A fitted model's guesses for possibly hypothetical materials (not simulated directly):

Crystal & Method & Remark & Result \\
\hline
tetragonal ZnF₂(100)/cubic Ca₃SnO(110) heterojunction & ML-r2SCAN+rVV10 with HSE06 band edges & - & valence band offset ΔE_v (positive if lower in Ca₃SnO) -5.77 eV \\
monoclinic La₂SiO₅(010)/cubic BaSnO₃(110) heterojunction & ML-r2SCAN+rVV10 with HSE06 band edges & - & valence band offset ΔE_v (positive if lower in BaSnO₃) 0.37 eV \\
orthorhombic KAs(001)/tetragonal SrS₂(100) heterojunction & ML-r2SCAN+rVV10 with HSE06 band edges & - & valence band offset ΔE_v (positive if lower in SrS₂) 0.88 eV \\
orthorhombic Ba₃P₄(010)/cubic InAs(110) heterojunction & ML-r2SCAN+rVV10 with HSE06 band edges & - & valence band offset ΔE_v (positive if lower in InAs) 0.21 eV \\
cubic LiCl(100)/monoclinic As₂Te₃(001) heterojunction & ML-r2SCAN+rVV10 with HSE06 band edges & - & valence band offset ΔE_v (positive if lower in As₂Te₃) -3.05 eV \\
R3m BaTiO3(11-20) on P63/mmc MoTe2(0001) & ML-r2SCAN+rVV10 with HSE06 band edges & - & valence band offset ΔE_v (positive if lower in MoTe₂) -2.01 eV \\
hexagonal GaN(112̄0)/cubic CuBr(110) heterojunction & ML-r2SCAN+rVV10 with HSE06 band edges & - & valence band offset ΔE_v (positive if lower in CuBr) -1.18 eV \\
rhombohedral CuInO₂(011̄2)/AgRhO₂(101̄4) [R3̄m] heterojunction & ML-r2SCAN+rVV10 with HSE06 band edges & - & valence band offset ΔE_v (positive if lower in AgRhO₂) 0.06 eV \\
tetragonal Cu₂CdGeTe₄(110)/cubic BaSnO₃(100) heterojunction & ML-r2SCAN+rVV10 with HSE06 band edges & - & valence band offset ΔE_v (positive if lower in BaSnO₃) 2.28 eV \\
P63mc BeO(10-10) on Fm-3m SnF3(100) & ML-r2SCAN+rVV10 with HSE06 band edges & - & valence band offset ΔE_v (positive if lower in SnF₃) -0.69 eV \\
hexagonal CdBr₂(0001) [4H polytype]/hexagonal ZnO(112̄0) heterojunction & ML-r2SCAN+rVV10 with HSE06 band edges & - & valence band offset ΔE_v (positive if lower in ZnO) -1.24 eV \\
cubic ZrO₂(111)/monoclinic SnNb₂O₆(001) heterojunction & ML-r2SCAN+rVV10 with HSE06 band edges & - & valence band offset ΔE_v (positive if lower in SnNb₂O₆) -1.48 eV \\
Fd-3m Si(100) on R-3m RbSmSe2(0001), fit 2 & ML-r2SCAN+rVV10 with HSE06 band edges & 4f levels left out & valence band offset ΔE_v (positive if lower in RbSmSe₂) -0.14 eV \\
trigonal Ge₂Sb₂Te₅(0001)/hexagonal BN(0001) heterojunction & ML-r2SCAN+rVV10 with HSE06 band edges & - & valence band offset ΔE_v (positive if lower in BN) 2.19 eV \\
cubic NaBr(110)/cubic ZnS(110) heterojunction, lattice match 3 & ML-r2SCAN+rVV10 with HSE06 band edges & - & valence band offset ΔE_v (positive if lower in ZnS) -1.19 eV \\
rhombohedral InSe(0001)/cubic PbF₂(110) heterojunction & ML-r2SCAN+rVV10 with HSE06 band edges & - & valence band offset ΔE_v (positive if lower in PbF₂) 1.48 eV \\
hexagonal Na₃P(0001)/cubic AlAs(100) heterojunction & ML-r2SCAN+rVV10 with HSE06 band edges & - & valence band offset ΔE_v (positive if lower in AlAs) 0.09 eV \\
monoclinic HfZrO₄(001) [ferroelectric hafnia (100)]/orthorhombic BeO₂H₂(011) heterojunction & ML-r2SCAN+rVV10 with HSE06 band edges & - & valence band offset ΔE_v (positive if lower in BeO₂H₂) 0.45 eV \\
orthorhombic SrGd₂O₄(100)/orthorhombic Ag₃AsS₄(010) heterojunction & ML-r2SCAN+rVV10 with HSE06 band edges & 4f levels left out & valence band offset ΔE_v (positive if lower in Ag₃AsS₄) -0.47 eV \\
orthorhombic LaGaO₃(100)/monoclinic SrNb₂O₆(010) heterojunction & ML-r2SCAN+rVV10 with HSE06 band edges & - & valence band offset ΔE_v (positive if lower in SrNb₂O₆) 0.35 eV \\
cubic NaBr(100)/hexagonal YSF(0001) heterojunction & ML-r2SCAN+rVV10 with HSE06 band edges & - & valence band offset ΔE_v (positive if lower in YSF) -0.59 eV \\
hexagonal MoSe₂(0001)/orthorhombic Li₂PdO₂(011) heterojunction & ML-r2SCAN+rVV10 with HSE06 band edges & - & valence band offset ΔE_v (positive if lower in Li₂PdO₂) 0.18 eV \\
orthorhombic BaSi₂O₅(100)/cubic Ge(110) heterojunction, lattice match 4 & ML-r2SCAN+rVV10 with HSE06 band edges & - & valence band offset ΔE_v (positive if lower in Ge) -2.34 eV \\
R3m RbIO3(11-20) on Fm-3m CaO(100), fit 2 & ML-r2SCAN+rVV10 with HSE06 band edges & - & valence band offset ΔE_v (positive if lower in CaO) -1.18 eV \\